Machine-learning estimates, not calculations

film of F-43m InP(100) on P6_3mc InN(10-10) by ML-estimated r2SCAN+rVV10 -> interfacial work of separation 1.6 J m⁻²